Output of a DFT surrogate for materials that may not exist:

| Compound | Space group | System | Theory | Remark | Result |
|---|---|---|---|---|---|
| Ba2Sr(BO3)2 | C2/m | Ba on Sr's site | ML-r2SCAN with HSE06 band edges | further charges may be stable | ε(−/0) − E_v 5.5 eV |
| a-Be0.8N0.2O1.1/Ga2AsSb | - | - | ML-r2SCAN with hybrid band edges | a learned potential made the glass; this method failed a lab check | conduction band offset (Be0.8N0.2O1.1 relative to Ga2AsSb) 2.9 eV |
| non-crystalline HfLaYOxNy (Hf:La:Y = 54:39:7, O:N = 53:47) | - | - | ML-r2SCAN+rVV10 | a learned potential made the glass | mass density 7.9 g/cc |
| SrMnO2 | Pm-3n | (211) surface | ML-r2SCAN+U | - | ionization energy 3.3 eV |
| HfFeNi4 (110) | F-43m | - | ML-r²SCAN | - | surface energy γ 2.4 J m⁻² |
| non-crystalline Ga0.4Se0.44S0.16 | - | - | ML-r2SCAN+rVV10 | a learned potential made the glass | Young's modulus E 39 GPa |
| non-crystalline Hf0.69Lu0.31O1.845 | - | - | ML-r2SCAN with HSE06's shift | a learned potential made the glass; this method failed a lab check | predicted Tauc band gap 5.5 eV |
| non-crystalline Ta0.43Ge0.29Al0.28O2.075 | - | - | ML-r²SCAN | a learned potential made the glass | static relative permittivity 11 |
| orthorhombic InGaN2 (110) [wurtzite (10-10)] on cubic SrTiO3 (110), lattice match 2 | - | - | ML-r2SCAN+rVV10 with HSE06 band edges | - | hole barrier from InGaN2 into SrTiO3 1.6 eV |
| tetragonal PbTiO3 (100) on tetragonal Sr2TiO4 (001) | - | - | ML-r2SCAN+rVV10 with HSE06 band edges | - | hole barrier from PbTiO3 into Sr2TiO4 1.1 eV |
| LaP2Si2 (201) | P4/nmm | - | ML-r2SCAN+rVV10 | - | surface energy γ 0.8 J m⁻² |
| Tc5Al3 | P6/mmm | (0001) surface | ML-r²SCAN | - | WF 4.4 eV |